Estimates, from a fitted model

Columns: ML-estimated modulus of rigidity [GPa]; ML-estimated Debye temperature [kelvins]
LiSbSe3 12.8, 190
Be2PdI6 7.4, 130
ErP2 57, 360
Eu2OS2 35.3, 270
Cs3BiO3 9.4, 140
La11Ta3O24 69, 400
Mn6VGa3B8 117, 620
Se3Os4 65, 260
Mg1.8Cd0.2Si0.44Sn0.55Bi0.01 36.3, 380
Sm3B5O12 81, 590
Sr3Cd3Si5Ge2 35.6, 290
CaCoTa 34.8, 250
Gd2CaAl2O7 109, 590
Al0.04Cu2Ge0.96Se3 22.8, 250
NaAlGe2O6 67, 580
V10.89Ge0.11Ni4In9 63, 340
Na2GeRuO5 35.6, 400
SrMg(SiO3)2 67, 590
SiAlRh2 94, 440
TaVMo 68, 330
CaCuSn 34.8, 290
Mn0.976Fe0.011Ca0.003Ni0.001CO3 47.3, 520
SrH4SO6 15.2, 340
SeGa2O4 35.5, 350
AgF0.01Cl0.99 7.6, 160
CeRh11S (space group I4/mmm) 94, 350
TaSb9MoPd28 40.9, 240
PrMnC2 73, 430
Co3Pd20As6 43.1, 240
TiNbPt 72, 300
Cd2Si 33.3, 270
ScSbO4 100, 610